Machine-learning estimates, not calculations

| Crystal | Symmetry | Case | Functional | Remark | Result |
|---|---|---|---|---|---|
| indium gallium zinc oxide InGaZnO4 | No. 10 | N_i–Nb_Ga, alloy in an ordered configuration | ML-predicted HSE06 | - | complex binding energy (> 0 is attractive) for Nb_Ga[+2] + N_i[0] → (Nb_Ga–N_i)[+2] 0.24 eV |
| 4H-SiC | P63mc | B on Si's site next to Te on C's site | surrogate HSE06 | - | complex binding energy (> 0 is attractive) for B_Si[-1] + Te_C[0] → (B_Si–Te_C)[-1] 1.49 eV |
| anatase TiO2 | No. 141 | F_i diffusion, 1+ charge state | estimated HSE06 | - | migration barrier 2.05 eV |
| 2H-WSe2 | No. 194 | Re_W–Mo_W | ML-predicted HSE06 | shallow levels aren't counted | charge-state transition level (+1/0) referenced to the VBM 1.06 eV |